These calculated values have been blurred a little, so none is exact.

For a system consisting of In0.25Al0.0625Ga0.6875N/GaN on GaN(10−10), the approximate HSE06 with spin–orbit coupling electron barrier from the first layer into the second layer is 0.39 eV.
The approximate HSE06 with spin–orbit coupling value of the electron barrier from the first layer into the second layer for InAs0.75P0.25/In0.5Al0.5As0.875P0.125 on InP(001) is about 0.7 eV.
Question: For the InAs1−xPx (x = 0.625)/InP heterojunction, coherently strained to (001)-oriented InP, what is the electron barrier from the first layer into the second layer in approximate HSE06 with spin–orbit coupling? Answer: about -0.1 eV.
The approximate HSE06 with spin–orbit coupling functional places the electron barrier from the first layer into the second layer for Al0.4375Ga0.5625As0.5P0.5/In0.3125Ga0.6875P on GaAs(001) at 0.15 eV.
Approximate HSE06 with spin–orbit coupling predicts the electron barrier from the first layer into the second layer for AlP/Al0.5Ga0.5As0.25P0.75 on GaP(001) to be about 0.29 eV.
This section concerns the Si1−xGex (x = 0.1875)/Si1−xSnx (x = 0.03125) heterojunction, coherently strained to (001)-oriented Si0.96875Sn0.03125, whose electron barrier from the first layer into the second layer in approximate HSE06 with spin–orbit coupling is 0.07 eV.
In this work, the electron barrier from the first layer into the second layer for the Si1−xGex (x = 0.53125)/Si0.59375Ge0.3125Sn0.09375 heterojunction, coherently strained to (110)-oriented Si0.5625Ge0.4375 at the approximate HSE06 with spin–orbit coupling level is -0.26 eV.
The approximate HSE06 with spin–orbit coupling functional places the electron barrier from the first layer into the second layer for In0.4375Al0.5625As0.75Sb0.25/In0.3125Al0.3125Ga0.375As on InP(001) at -0.2 eV.
We report the approximate HSE06 with spin–orbit coupling electron barrier from the first layer into the second layer for the AlxGa1−xSb (x = 0.1875)/InAs1−xSbx (x = 0.1875) heterojunction, coherently strained to (001)-oriented GaSb as about -1.10 eV.
The approximate HSE06 with spin–orbit coupling prediction for the electron barrier from the first layer into the second layer of the GaP1−xSbx (x = 0.875)/InP heterojunction, coherently strained to (001)-oriented InP is about -0.6 eV.
